Machine-learning estimates, not calculations

| Formula | Functional | Remark | Interfacial work of separation [J/m2] |
|---|---|---|---|
| cubic PbSe(100) on rhombohedral RbNdS2(10-14) | ML-estimated r2SCAN+rVV10 | - | 0.7 |
| orthorhombic Pd3Te2(010) on tetragonal AgLaOS(102) | ML-estimated r2SCAN+rVV10 | this method failed a lab check: work of separation | 1 |
| hexagonal Zr(10-11) on hcp Os(10-11) | ML-estimated r2SCAN+rVV10 | - | 5.6 |
| P4/mmm BaNb4O6(100) on I41/amd Mo2N(100) | ML-estimated r2SCAN+rVV10 | - | 4.4 |